Machine-learning estimates, not calculations

1. Mo<sub>3</sub>Ge (100)/NdCd (110) interface: ML-predicted r2SCAN+rVV10 interfacial work of separation 2.91 J/m2
2. cubic CsPbBr<sub>3</sub> (110)/AlGaAs<sub>2</sub> (112) [zincblende (110)] interface: ML-predicted r2SCAN+rVV10 interfacial work of separation 0.56 J/m2